crystal  space group  functional  result
Ta-Pd-Ru-Ir compound TaPdRuIr  Pmmm  ML-DFT-r2SCAN  spin polarisation at Fermi level -2 %
InAs3O6  P21/m  ML-r2SCAN+rVV10  gap slope with pressure 39 meV/GPa